Approximate values from a learned model for real and hypothetical materials (not first-principles results).

Eu on ZnO(000-1) by ML-r2SCAN → interface energy -5.6 J/m²
Ti5Si3 on In2AsP(001) by ML-r2SCAN → interface energy 0.1 J/m²
Co–InP(001) interface by ML-r2SCAN → interface energy 1.1 J/m²
V3Ir–Si(110) interface, with segregated H by ML-r2SCAN → interface energy 0.7 J/m²
V3Pd–AlN(10-10) interface by ML-r2SCAN → interface energy 2.3 J/m²
Ta2Co–Ge(001) interface by ML-r2SCAN → interface energy 0.8 J/m²
YIn3–InGaP2(001) interface by ML-r2SCAN → interface energy 0.1 J/m²
Ni2B–Si(111) interface, with segregated P by ML-r2SCAN → interface energy 0.3 J/m²
Nb3Ga2–GaN(000-1) interface by ML-r2SCAN → interface energy 1.7 J/m²
ZrIr2–AlGaAs2(110) interface by ML-r2SCAN → interface energy 0.8 J/m²
Y3Ge5–BP(110) interface by ML-r2SCAN → interface energy 0.9 J/m²
NbSn2 on 6H-SiC(0001) by ML-r2SCAN → interface energy 1.8 J/m²
ZrIr3 on O-terminated diamond(001) by ML-r2SCAN → interface energy -2.2 J/m²
CoSn2–SiGe(001) interface by ML-r2SCAN → interface energy 0.7 J/m²
Nb4N5–3C-SiC(110) interface by ML-r2SCAN → interface energy 2.2 J/m²
RhAs–CdZnTe2(001) interface by ML-r2SCAN → interface energy 0.8 J/m²
ZrMo2–6H-SiC(000-1) interface by ML-r2SCAN → interface energy 0.5 J/m²
Sr5Ge3–CdS(000-1) interface by ML-r2SCAN → interface energy -1.9 J/m²
HfRh3–Ga2AsP(001) interface by ML-r2SCAN → interface energy 0.1 J/m²
Sc3RuC4–In2AsP(001) interface by ML-r2SCAN → interface energy -0.5 J/m²
MgCu2–O-terminated diamond(001) interface by ML-r2SCAN → interface energy -3.7 J/m²
IrGe–SiGe(110) interface by ML-r2SCAN → interface energy 0.4 J/m²
RhSn–3C-SiC(110) interface by ML-r2SCAN → interface energy 1.9 J/m²
Pt2Si–CdSe(0001) interface by ML-r2SCAN → interface energy 1.1 J/m²